Estimates from a network trained on simulations for known or invented materials.

We ran ML-r²SCAN on tetragonal Sc5ZrPt4 [#123] and found that its longitudinal speed of sound is 4.4 km s⁻¹.

When monoclinic Y2InGe2AsS8 [#5] is calculated with ML-r2SCAN+rVV10, the longitudinal speed of sound is 4.3 km s⁻¹.

We ran ML-r²SCAN on CeZn5 [P6/mmm] and found that its longitudinal speed of sound is 4.4 km s⁻¹.

When trigonal SrYNi2Ga2 [#164] is calculated with ML-r²SCAN, the longitudinal speed of sound is 4.0 km s⁻¹.